Estimates, from a fitted model

For each compound: ML-estimated fusion temperature [kelvin]; ML-estimated average atomic volume [Å^3]
S3Te is 527, 25.9
N2OTe2 is 588, 19.82
H3Li7S2 is 1000, 11.44
As8Fe3O21 is 1091, 12.10
PF3 is 184, 17.53
CdInPr is 1275, 26.3
MoN2 is 1893, 9.72
Cd2Pt (Pa-3, #205) is 1118, 20.9